MgLi₂C₃ (P4̄n2) / ML-r²SCAN / formation energy per atom 0.01 eV/atom
Al4ZnAu (F-43m) / ML-r²SCAN / formation energy per atom -0.09 eV/atom